Output of a DFT surrogate:

[ML-r2SCAN meta-GGA] P2Ta2O7Cl2 [C2/m]: optical dielectric constant = 3.58
[ML-r2SCAN+rVV10 with HSE06 band edges] GaPO4(01−12) covered by Ir(001): n-SBH = 2.81 eV
[ML-HSE06 hybrid DFT] Te0.55As0.31Ga0.08Si0.06 glass (remark: a learned potential made the glass): estimated band gap excluding tail states = 1.44 eV
[ML-r2SCAN meta-GGA] crystalline Nb3AlN4 on a HfO2 substrate (remark: a learned potential made the glass; this method failed a lab check): effective work function (EWF) = 4.03 eV
[ML-r2SCAN meta-GGA] amorphous Si76Al21Sr3 oxide (remark: a learned potential made the glass): formation energy = -2.96 eV per atom
[ML-r2SCAN+rVV10] C14H12O5 [P-1]: estimated energy band gap = 2.60 eV
[ML-r2SCAN meta-GGA] Ce2NICl2 [P21]: estimated energy band gap = 0.78 eV
[ML-r2SCAN meta-GGA] Se0.65S0.22As0.13 glass (remark: a learned potential made the glass): zero-frequency dielectric constant = 7.8
[ML-r2SCAN meta-GGA] AgBaF3 [P21/m]: compression modulus = 48.9 GPa
[ML-r2SCAN+rVV10 with HSE06 band edges] Cd2ZnSe2S [Cmc21], In on Zn's site (remark: further charges may be stable): (+1/0) CTL above the VBM = 2.00 eV
[ML-r2SCAN with HSE06 band edges] Rb2WO4 [C2/m], Sr on Rb's site (remark: further charges may be stable): (0/-1) CTL above the VBM = 6.10 eV
[ML-r2SCAN meta-GGA] GdCo3 [R-3m], (0001) surface: work function Φ = 2.71 eV
[ML-r2SCAN+rVV10] HgCdRe2O8 [C2/m]: enthalpy of formation = -1.55 eV per atom
[ML-PBEsol + spin-orbit coupling] PdNiZr4 [Cmmm]: bulk resistivity at room temperature = 32.1 μΩ cm
[ML-r2SCAN meta-GGA] VTiAgO5 [Cc]: enthalpy of formation = -2.37 eV per atom
[ML-r2SCAN+rVV10] Al2SbP [I-42d], (110) surface, from the bulk band edges: ionization potential (IP) = 5.45 eV